Machine-learning estimates, not calculations

At the ML-r2SCAN+rVV10 level, I4/mcm W5Si3(100) on Pm-3m Ca3BiN(100) (remark: this method failed a lab check: work of separation) shows a work of separation of 2.43 J m⁻².
At the ML-r2SCAN+rVV10 level, Pm-3n V3Ge(110) on Pnnm Ti2Se(110) shows a work of separation of 3.98 J m⁻².
At the ML-r2SCAN+rVV10 level, Ag<sub>2</sub>F(01-11) on top of GaSe(0001) (P6<sub>3</sub>/mmc) (remark: this method failed a lab check: work of separation) shows a work of separation of 0.58 J m⁻².
At the ML-r2SCAN+rVV10 level, ScB<sub>2</sub>(11-20) on top of Co<sub>2</sub>Si(101) shows a work of separation of 4.43 J m⁻².
According to ML-r2SCAN+rVV10, PdAs<sub>2</sub>(100) on top of As<sub>2</sub>Se<sub>3</sub>(010) (remark: this method failed a lab check: work of separation) has a work of separation of 0.39 J m⁻².
At the ML-r2SCAN+rVV10 level, VNi<sub>3</sub>(001) on top of Sr<sub>2</sub>TiO<sub>4</sub>(001) (remark: this method failed a lab check: work of separation) shows a work of separation of 1.64 J m⁻².
According to ML-r2SCAN+rVV10, bcc W(110) on top of Cu<sub>3</sub>Sn(001) has a work of separation of 3.35 J m⁻².
At the ML-r2SCAN+rVV10 level, Mo<sub>3</sub>Al<sub>2</sub>C(110) on top of SiC<sub>2</sub>N<sub>4</sub>(110) (remark: this method failed a lab check: work of separation) shows a work of separation of 1.09 J m⁻².
At the ML-r2SCAN+rVV10 level, P63/mmc AgAlO2(10-10) on P-3m1 Ba3MgNb2O9(10-12) shows a work of separation of 1.15 J m⁻².
According to ML-r2SCAN+rVV10, TiB<sub>2</sub>(10-12) on top of TiGa<sub>3</sub>(001) has a work of separation of 3.62 J m⁻².
According to ML-r2SCAN+rVV10, PdGa(111) on top of fcc Co(110) has a work of separation of 3.39 J m⁻².
According to ML-r2SCAN+rVV10, Mo<sub>3</sub>Si(111) on top of cubic C(111) (remark: this method failed a lab check: work of separation) has a work of separation of 6.06 J m⁻².
According to ML-r2SCAN+rVV10, YAg(111) on top of Ba<sub>4</sub>As<sub>2</sub>O(101) (remark: this method failed a lab check: work of separation) has a work of separation of 1.34 J m⁻².
According to ML-r2SCAN+rVV10, RuB<sub>2</sub>(110) on top of CuGaSe<sub>2</sub>(101) (remark: this method failed a lab check: work of separation) has a work of separation of 1.56 J m⁻².
According to ML-r2SCAN+rVV10, P63/mmc Ti2GaC(0001) on P-3m1 La2O3(0001) (remark: this method failed a lab check: work of separation) has a work of separation of 2.21 J m⁻².
According to ML-r2SCAN+rVV10, CuBS<sub>2</sub>(101) on top of MgS(100) has a work of separation of 0.6 J m⁻².
According to ML-r2SCAN+rVV10, Pm-3m ScAl3(110) on Fm-3m PbF2(110) (remark: this method failed a lab check: work of separation) has a work of separation of 1.65 J m⁻².
At the ML-r2SCAN+rVV10 level, AlN(10-10) on top of BaBr<sub>2</sub>(101) shows a work of separation of 0.91 J m⁻².
According to ML-r2SCAN+rVV10, TaIr<sub>3</sub>(111) on top of La<sub>2</sub>Pd<sub>2</sub>O<sub>5</sub>(110) (remark: this method failed a lab check: work of separation) has a work of separation of 2.1 J m⁻².
According to ML-r2SCAN+rVV10, PrPt<sub>2</sub>(111) on top of Ru(10-11) has a work of separation of 4.16 J m⁻².
According to ML-r2SCAN+rVV10, the ZrO<sub>2</sub>(101) (tetragonal zirconia structure)–Sr(111) interface (remark: this method failed a lab check: a work of adhesion's change between two substrates) has a work of separation of 0.94 J m⁻².
At the ML-r2SCAN+rVV10 level, BaAg<sub>5</sub>(10-10) on top of fcc Co(111) shows a work of separation of 2.18 J m⁻².
According to ML-r2SCAN+rVV10, Fm-3m NaI(100) on Fm-3m MgO(100) has a work of separation of 0.25 J m⁻².
According to ML-r2SCAN+rVV10, Pd<sub>3</sub>Sn(100) on top of CrB(111) has a work of separation of 3.62 J m⁻².
According to ML-r2SCAN+rVV10, I41/amd ZrSiO4(110) on I4/mmm RbAgO(110) has a work of separation of 0.44 J m⁻².
According to ML-r2SCAN+rVV10, TaB(001) on top of Y<sub>2</sub>BiO<sub>2</sub>(103) has a work of separation of 2.01 J m⁻².
According to ML-r2SCAN+rVV10, FeAl<sub>3</sub>Si<sub>2</sub>(001) on top of KCl(100) (remark: this method failed a lab check: work of separation) has a work of separation of 0.52 J m⁻².
At the ML-r2SCAN+rVV10 level, Cmcm HfTe5(010) on P63/mmc TaS2(0001) shows a work of separation of 0.27 J m⁻².
At the ML-r2SCAN+rVV10 level, Pm-3m ScPd3(100) on Pm-3m Ba3SnO(111) shows a work of separation of 2.38 J m⁻².
At the ML-r2SCAN+rVV10 level, SiS<sub>2</sub>(110) on top of GaP(110) shows a work of separation of 0.18 J m⁻².
According to ML-r2SCAN+rVV10, Sr<sub>3</sub>Sn<sub>2</sub>O<sub>7</sub>(100) on top of LiF(100) has a work of separation of 0.62 J m⁻².
At the ML-r2SCAN+rVV10 level, YCo<sub>5</sub>(10-10) on top of RbBr(100) (remark: this method failed a lab check: work of separation) shows a work of separation of 0.6 J m⁻².